Surrogate-model predictions

When tungsten carbide-type TaN(10−10) with a Be(0001) overlayer is calculated with ML-estimated r2SCAN+rVV10 (remark: this method has passed no lab check, and failed one on pairs that react), the work of separation is 1.91 J/m².

When cubic Ir(111) deposited on rhombohedral ZnSnF6(01-12) is calculated with ML-estimated r2SCAN+rVV10 (remark: this method failed a lab check: work of separation), the work of separation is 0.53 J/m².

When hexagonal YCu5(10-10) deposited on tetragonal MoO2(100) is calculated with ML-estimated r2SCAN+rVV10, the work of separation is 2.63 J/m².

When hexagonal Ru(0001) deposited on tetragonal BaHI(001) is calculated with ML-estimated r2SCAN+rVV10 (remark: this method failed a lab check: work of separation), the work of separation is 0.88 J/m².

We ran ML-estimated r2SCAN+rVV10 on tetragonal Pd4S(110) deposited on hexagonal WN(10-12) and found that its work of separation is 4.18 J/m².

We ran ML-estimated r2SCAN+rVV10 on hexagonal YSi2(11-20) deposited on tetragonal Sn(110) and found that its work of separation is 1.17 J/m².

We ran ML-estimated r2SCAN+rVV10 on P63/mmc K3Bi(0001) on R-3m B6P(01-12) and found that its work of separation is 0.6 J/m².

We ran ML-estimated r2SCAN+rVV10 on cubic Cs(100) deposited on orthorhombic GeS(100) (remark: this method failed a lab check: work of separation) and found that its work of separation is 0.53 J/m².

When hexagonal Ti2GaN(0001) deposited on cubic LaSn3(111) is calculated with ML-estimated r2SCAN+rVV10, the work of separation is 3.24 J/m².

We ran ML-estimated r2SCAN+rVV10 on hexagonal Zr5Ge3(10-10) deposited on cubic RbAu(110) (remark: this method failed a lab check: work of separation) and found that its work of separation is 1.58 J/m².

We ran ML-estimated r2SCAN+rVV10 on hexagonal TiB2(10-11) deposited on hexagonal ZnO(10-10) (remark: this method failed a lab check: work of separation) and found that its work of separation is 2.06 J/m².

We ran ML-estimated r2SCAN+rVV10 on Pm-3m CsPbCl3(100) on Fd-3m ZnGa2O4(100) and found that its work of separation is 1.12 J/m².

We ran ML-estimated r2SCAN+rVV10 on cubic Cu(111) deposited on tetragonal Sm2O2Te(103) (remark: this method failed a lab check: work of separation) and found that its work of separation is 1.2 J/m².

When P-6m2 TaN(10-10) on P6/mmm ZrB2(11-20) is calculated with ML-estimated r2SCAN+rVV10, the work of separation is 2.57 J/m².

When cubic Rh(111) deposited on cubic Si(100) is calculated with ML-estimated r2SCAN+rVV10 (remark: this method failed a lab check: work of separation), the work of separation is 3.99 J/m².

When Pnma Co2Si(001) on I4/mcm TiSb2(110) is calculated with ML-estimated r2SCAN+rVV10, the work of separation is 2.86 J/m².

When cubic Co2FeAl(111) deposited on orthorhombic Mo2C(101) is calculated with ML-estimated r2SCAN+rVV10, the work of separation is 4.87 J/m².

We ran ML-estimated r2SCAN+rVV10 on tetragonal Sr3Ti2O7(001) deposited on rhombohedral CaSnO3(10-14) and found that its work of separation is 0.8 J/m².

When cubic NdZn(111) deposited on cubic PbSe(111) is calculated with ML-estimated r2SCAN+rVV10 (remark: this method failed a lab check: work of separation), the work of separation is 2.02 J/m².

We ran ML-estimated r2SCAN+rVV10 on tetragonal Ti5Si4(100) deposited on hexagonal MoC(10-10) and found that its work of separation is 4.41 J/m².

We ran ML-estimated r2SCAN+rVV10 on corundum-type Al2O3(11−20) with a Ti(0001) overlayer (remark: this method failed a lab check: a work of adhesion's change between two substrates) and found that its work of separation is 2.73 J/m².

When Fm-3m DyH2(111) on P63/mmc Mo2GaC(0001) is calculated with ML-estimated r2SCAN+rVV10, the work of separation is 2.95 J/m².

When cubic Ta(111) deposited on cubic YMg(111) is calculated with ML-estimated r2SCAN+rVV10, the work of separation is 3.02 J/m².

We ran ML-estimated r2SCAN+rVV10 on orthorhombic Ca3Ti2O7(100) deposited on cubic CuCl(100) and found that its work of separation is 0.96 J/m².

We ran ML-estimated r2SCAN+rVV10 on orthorhombic Mo2C(101) deposited on orthorhombic MgTe2O5(010) (remark: this method failed a lab check: work of separation) and found that its work of separation is 2.22 J/m².

When tetragonal Pt2Si(112) deposited on hexagonal Be(0001) is calculated with ML-estimated r2SCAN+rVV10, the work of separation is 3.23 J/m².

We ran ML-estimated r2SCAN+rVV10 on trigonal Ta2C(0001) deposited on 6H SiC(0001)B (remark: this method failed a lab check: work of separation) and found that its work of separation is 5.59 J/m².

We ran ML-estimated r2SCAN+rVV10 on tetragonal CuGaS2(110) deposited on hexagonal ScAl3C3(10-12) and found that its work of separation is 1.59 J/m².

We ran ML-estimated r2SCAN+rVV10 on orthorhombic TiGe2(010) deposited on cubic LaP(100) (remark: this method failed a lab check: work of separation) and found that its work of separation is 1.09 J/m².

When RuAl(110) on Ta2O5(100) (B-type pentoxide structure) is calculated with ML-estimated r2SCAN+rVV10 (remark: this method failed a lab check: a work of adhesion's change between two substrates), the work of separation is 1.5 J/m².

We ran ML-estimated r2SCAN+rVV10 on orthorhombic LaRh(001) deposited on hexagonal Co(0001) and found that its work of separation is 2.74 J/m².

We ran ML-estimated r2SCAN+rVV10 on tetragonal HfSiS(001) deposited on hexagonal TaSi2(10-10) and found that its work of separation is 1.42 J/m².